Machine-learning estimates, not calculations

{"formula": "orthorhombic ZrPtGe(100) deposited on cubic BeTe(110)", "xc": "ML-estimated r2SCAN+rVV10", "remark": "this method failed a lab check: work of separation", "W_sep [J/m²]": 1.8}